formula & space group & functional & result \\
\hline
ReRh3Fe2(10-10) surface & P63/mmc, No. 194 & ML-r²SCAN & electron work function 4.68 eV \\
Ga2Zn3Li3Rb3Po11 & Cc, No. 9 & ML-r²SCAN+rVV10 & E_form -0.60 eV/atom \\